MgZn2In4Co2O12 [Pnma], at 300 K | ML-r²SCAN+U | lattice thermal conductivity κ_pure of isotopically pure material: 8.6 W/mK
Cs2SrCd2S4 [C2/m] | ML-r²SCAN+rVV10 | hole effective mass mh*: 1.50 m_0
double perovskite TiCa₂SiO₆ | ML-HSE06 | predicted band gap: 4.15 eV
Sc₅LiO₈ [#216] | ML-HSE06 | enthalpy of formation: -3.49 eV atom⁻¹
B₁₈H₁₆NiN₁₄O₂ [#2] | ML-HSE06 | predicted band gap: 3.48 eV
K2LaBiP4S14 [P21/c] | ML-r²SCAN+rVV10 (remark: without LO-TO splitting) | highest-frequency Γ mode without LO–TO splitting: 635 cm^-1
a-SiO₂ with a BeTi overlayer | ML-r2SCAN (remark: a learned potential made the glass) | unrelaxed interfacial separation energy per unit area: 3.13 J/m2
CrRb₂O₄ [#62] | ML-r2SCAN (remark: without LO-TO splitting) | highest-frequency Γ mode without LO–TO splitting: 953 cm^-1